Surrogate-model predictions

## ferroelectric orthorhombic HfO2, lutetium atom occupying a hafnium site paired with a tellurium atom occupying an oxygen site
surrogate HSE06 results
remark: shallow levels aren't counted
transition level above valence band (-1/-3): 5.73 eV